Estimates for ideal, clean interfaces

δ-NbN(100)/La2BiO2(103) stack | ML-predicted r²SCAN+rVV10 | work of interfacial separation: 1.36 J m-2
Cmmm Nb5B6(010) on P63/mmc Nb2GaC(0001) | ML-predicted r²SCAN+rVV10 | work of interfacial separation: 4.68 J m-2